* orthorhombic NbNi2 (Immm, No. 71): ML-r²SCAN bulk modulus 227 GPa
* rhombohedral Sc3Ni4 (R-3, No. 148): ML-r²SCAN bulk modulus 122 GPa
* orthorhombic ScV2N2 (Immm, No. 71): ML-r²SCAN bulk modulus 207 GPa
* monoclinic RuCo3P4 (Pm, No. 6): ML-r²SCAN bulk modulus 207 GPa
* Rb2Hf6N9 (R-3): ML-r²SCAN bulk modulus 109 GPa
* orthorhombic La4Pd3Cu (Pmm2, No. 25): ML-r²SCAN bulk modulus 63 GPa
* orthorhombic Sr2GdCu2GaO7 (Ima2, No. 46): ML-r²SCAN bulk modulus 122 GPa
* rhombohedral ZnRh2RuO6 (R3, No. 146): ML-r²SCAN bulk modulus 210 GPa
* tetragonal CrAl2 (P4/mmm, No. 123): ML-r²SCAN bulk modulus 91 GPa
* monoclinic SiSnO3 (P21/m, No. 11): ML-r²SCAN+rVV10 bulk modulus 39 GPa
* orthorhombic Zr3Co2Ni (Cmmm, No. 65): ML-r²SCAN bulk modulus 135 GPa
* monoclinic La3PdSn3 (C2/m, No. 12): ML-r²SCAN bulk modulus 62 GPa